Estimated by a model fitted to DFT

[ML-predicted hybrid DFT (HSE06)] ZnTe, complex formed by an oxygen dopant on a tellurium site and a tellurium-on-zinc antisite defect (remark: shallow levels aren't counted): transition level above valence band (-1/-2) = 2.22 eV
[estimated hybrid DFT (HSE06)] quartz (SiO2) [No. 154], complex formed by a carbon dopant on an oxygen site and a potassium dopant on a silicon site: binding energy (positive if they attract) (Fermi level at the valence band's top) = 6.67 eV
[ML-estimated hybrid DFT (HSE06)] sapphire (Al2O3), complex formed by a hafnium dopant on an aluminum site and a scandium dopant on an aluminum site: binding energy (positive if they attract) (Fermi level at the conduction band's bottom) = 1.32 eV
[estimated hybrid DFT (HSE06)] Si, complex formed by the fluorine interstitial and a native silicon interstitial: binding energy (positive if they attract) (Fermi level at the valence band's top) = 0.66 eV
[surrogate hybrid DFT (HSE06)] monoclinic ZrO2 [No. 14], complex formed by an arsenic dopant on a zirconium site and the carbon interstitial (remark: shallow levels aren't counted): transition level above valence band (+3/+1) = 2.81 eV
[ML-predicted hybrid DFT (HSE06)] h-BN [P63/mmc], Si on B's site next to interstitial Ni (remark: shallow levels aren't counted): transition level below conduction band (+1/0) = 2.34 eV
[ML-hybrid DFT (HSE06)] A-type La2O3, complex formed by a tungsten dopant on a lanthanum site and a zirconium dopant on a lanthanum site: binding energy (positive if they attract) (W_La(-2) + Zr_La(+1) → W_La–Zr_La(-1)) = 0.61 eV
[surrogate hybrid DFT (HSE06)] bulk 2H-WSe2, interstitial iron diffusion, q = +3: migration barrier = 1.06 eV
[surrogate hybrid DFT (HSE06)] MgO, complex formed by a carbon dopant on a magnesium site and the nitrogen interstitial (remark: shallow levels aren't counted): transition level above valence band (+4/+3) = 0.42 eV
[ML-predicted DFT (r2SCAN)] SnO2 [P42/mnm], C migration by the interstitial mechanism, rutile, charge -2: migration barrier = 1.54 eV
[ML-predicted DFT (r2SCAN)] InP [F-43m], S migration by the interstitial mechanism, zinc-blende, charge +1: migration barrier = 1.13 eV
[estimated hybrid DFT (HSE06)] GaN, complex formed by a fluorine dopant on a nitrogen site and the potassium interstitial: binding energy (positive if they attract) (F_N(0) + K_i(+1) → F_N–K_i(+1)) = 0.47 eV
[ML-estimated hybrid DFT (HSE06)] HfSiO4 [I41/amd], Ga on O's site next to interstitial N (remark: shallow levels aren't counted): transition level above valence band (+2/+1) = 3.09 eV
[ML-predicted hybrid DFT (HSE06)] 4H-SiC, complex formed by a gallium dopant on a silicon site and the nitrogen interstitial (remark: shallow levels aren't counted): transition level above valence band (+2/+1) = 0.11 eV
[estimated hybrid DFT (HSE06)] zinc-blende GaAs [F-43m], C on As's site next to Ti on Ga's site: binding energy (positive if they attract) (C_As(-1) + Ti_Ga(+1) → C_As–Ti_Ga(0)) = 0.37 eV
[ML-predicted DFT (r2SCAN)] ordered zinc-blende In0.5Ga0.5As, interstitial lithium diffusion, q = +1: migration barrier = 0.47 eV
[surrogate hybrid DFT (HSE06)] HfO2 [Pca21], Ti on Hf's site next to interstitial H (remark: shallow levels aren't counted): transition level above valence band (-2/-3) = 5.26 eV
[surrogate hybrid DFT (HSE06)] alpha-quartz GeO2 [P3121], Al on Ge's site next to Lu on Ge's site: binding energy (positive if they attract) (Al_Ge(0) + Lu_Ge(0) → Al_Ge–Lu_Ge(0)) = 1.05 eV
[surrogate hybrid DFT (HSE06)] ordered Hf0.5Zr0.5O2 [No. 7], complex formed by a carbon dopant on a hafnium site and a tungsten dopant on a hafnium site, alloy in an ordered configuration (remark: shallow levels aren't counted): transition level above valence band (-2/-3) = 4.82 eV
[ML-estimated hybrid DFT (HSE06)] wurtzite AlN [P63mc], Mo on Al's site next to interstitial Be: binding energy (positive if they attract) (Mo_Al(+1) + Be_i(0) → Mo_Al–Be_i(+1)) = 1.78 eV
[ML-estimated hybrid DFT (HSE06)] sinoite (Si2N2O), complex formed by a magnesium dopant on a silicon site and the lithium interstitial: binding energy (positive if they attract) (between neutral defects) = 5.95 eV
[ML-predicted hybrid DFT (HSE06)] CdTe, interstitial sulfur diffusion, q = +1: migration barrier = 0.68 eV
[estimated hybrid DFT (HSE06)] GaP, gallium-vacancy-assisted migration of gallium-site barium, q = -4: migration barrier = 2.46 eV
[estimated hybrid DFT (HSE06)] C [Fd-3m], In on C's site next to Sn on C's site (remark: shallow levels aren't counted): transition level above valence band (+2/+1) = 0.03 eV
[ML-predicted hybrid DFT (HSE06)] Ge, complex formed by the copper interstitial and the nickel interstitial: binding energy (positive if they attract) (Fermi level at mid-gap) = 0.11 eV
[ML-predicted hybrid DFT (HSE06)] anatase (TiO2), complex formed by an indium dopant on a titanium site and the cobalt interstitial (remark: shallow levels aren't counted): transition level above valence band (+2/+1) = 1.53 eV
[ML-predicted hybrid DFT (HSE06)] bixbyite In2O3 [No. 206], complex formed by a scandium dopant on an indium site and an indium monovacancy (remark: shallow levels aren't counted): transition level above valence band (+1/0) = 1.02 eV
[ML-hybrid DFT (HSE06)] ZrSiO4 [I41/amd], Mg on Zr's site next to P on Si's site (remark: shallow levels aren't counted): transition level above valence band (+1/-1) = 0.72 eV
[ML-hybrid DFT (HSE06)] tetragonal SrTiO3 [No. 140], complex formed by a zirconium dopant on a titanium site and the sodium interstitial: binding energy (positive if they attract) (Zr_Ti(0) + Na_i(+1) → Zr_Ti–Na_i(+1)) = -0.18 eV
[ML-predicted hybrid DFT (HSE06)] cuprite (Cu2O), complex formed by a lithium dopant on a copper site and the beryllium interstitial: binding energy (positive if they attract) (between neutral defects) = 0.16 eV
[ML-predicted hybrid DFT (HSE06)] beta-Ga2O3, complex formed by a zinc dopant on a gallium site and the sodium interstitial (remark: shallow levels aren't counted): transition level above valence band (+2/+1) = 0.35 eV
[ML-hybrid DFT (HSE06)] InGaZnO4 [P2/m], Zr on In's site next to interstitial N, an ordered alloy: binding energy (positive if they attract) (Fermi level at the conduction band's bottom) = 0.94 eV